| crystal | space group | system | method | remark | result |
|---|---|---|---|---|---|
| Ga₀.₅In₀.₅P–Ga₀.₆₂₅Al₀.₃₇₅As heterointerface grown on GaAs(001) | - | - | ML-HSE06 + SOC | this method failed a lab check | valence band step from the second layer to the first layer -0.3 eV |
| InTa₈Te | #164 | - | ML-r²SCAN+rVV10 | - | predicted VBM–CBM gap 0.0 eV |
| BiO₄Sb | #63 | oxygen-site vacancy (VO) | ML-DD-RSH-CAM | further charges may be stable | ε(0/-1) − E_v 3.7 eV |
| CrLaMgO₆Sn | #7 | - | ML-r²SCAN+U | - | hole mass 6 mₑ |
| Cu₈O₁₆SnTi₃ | #1 | - | ML-r²SCAN+U | - | K_0 147 GPa |
| Ag₄GaPt₂ | #139 | - | ML-DFT-r2SCAN | - | room-temperature resistivity 5 μΩ-cm |
| non-crystalline (B₂O₃)₀.₄₁₈(BaO)₀.₄₂₆(SiO₂)₀.₁₅₆ | - | - | ML-r²SCAN with HSE06's shift | a learned potential made the glass; this method failed a lab check | predicted Tauc optical gap 6.4 eV |
| MnO | P63mc | (10-10) surface | ML-RPBE | - | energy of hydrogen adsorption with the revised Perdew–Burke–Ernzerhof (RPBE) functional 0.4 eV |